Machine-learning estimates for known or invented materials (not calculations)

When Tl₆SI₄ [P4/mnc, no. 128] is calculated with ML-r²SCAN+rVV10, the single-crystal elastic constant C33 is 29 GPa. When Nb₄VMo₇W₁₆ [P1̄, no. 2] is calculated with ML-DFT-r2SCAN, the single-crystal elastic constant C33 is 458 GPa. When Re2Ni2AsP [P-62m] is calculated with ML-DFT-r2SCAN, the single-crystal elastic constant C33 is 366 GPa. We ran ML-DFT-r2SCAN on SrScZnAs₃ [Fmmm, no. 69] and found that its single-crystal elastic constant C33 is 103 GPa.